{"formula": "Ba2Bi2Co4O11", "sg": "Cmmm", "case": "at 300 K", "xc": "ML-r2SCAN+U", "median phonon mean free path for heat conduction [nm]": 20.5}
{"formula": "CrP3O9", "sg": "P1", "xc": "ML-r2SCAN", "11 component of the elastic stiffness tensor in Voigt notation [GPa]": 139}